Surrogate-model predictions

Beryllium in place of one silicon atom next to bismuth at a carbon site in 4H-SiC was studied in estimated HSE06, where its binding energy (positive if they attract) (between neutral defects) equals 5.23 eV.
The O interstitial paired with Be occupying one Al site at nearest-neighbour distance in alpha-Al2O3 (space group R-3c) was studied in estimated HSE06, where its binding energy for all-neutral constituents equals 1.6 eV.
Within surrogate HSE06, the Ni_In-Cl_i complex in zinc-blende InP (remark: shallow levels aren't counted) is found to have a depth of the +1/0 level below the CBM of 1.34 eV.
The Ba interstitial in the +2 charge state in TiO2 (space group P42/mnm) (rutile) was studied in estimated r2SCAN, where its migration barrier equals 1.65 eV.
Be substituting for Zr paired with Ti replacing a Hf atom in Hf0.5Zr0.5O2 in hafnia's polar orthorhombic form, with Hf and Zr in alternate (001) planes was studied in estimated HSE06 (remark: shallow levels aren't counted), where its -2/-3 level, VBM-referenced equals 4.12 eV.
One O atom in place of a host Si atom immediately neighbouring Li at an interstitial site in SiGe, ordered as zinc blende (the real alloy is random) was studied in ML-predicted HSE06, where its binding energy (positive if they attract) (O_Si(-2) + Li_i(+1) → O_Si–Li_i(-1)) equals 1.54 eV.
H at an interstitial site adjacent to C on the O sublattice in wurtzite BeO (space group P63mc) was studied in estimated HSE06 (remark: shallow levels aren't counted), where its -1/-3 ionization level above the VBM equals 8.44 eV.
Lutetium on the molybdenum site next to a vacancy on the molybdenum site in 2H-MoS2 was studied in ML-predicted HSE06 (remark: shallow levels aren't counted), where its transition level above valence band (-2/-3) equals 1.22 eV.